Machine-learning estimates, not calculations

1. A15 Nb3Au(100) on tetragonal Cu2CdGeSe4(001): ML-estimated r²SCAN+rVV10 (remark: this method failed a lab check: work of separation) work of separation W_sep 2.4 J m-2